# Properties predicted by machine learning (not calculations)

We ran ML-r²SCAN on Ru1 Y3 in Pnma and found that its plasma frequency ω_p is 1.7 eV.
We ran ML-r²SCAN on F1 La6 N5 in P4_322 and found that its plasma frequency ω_p is 3.8 eV.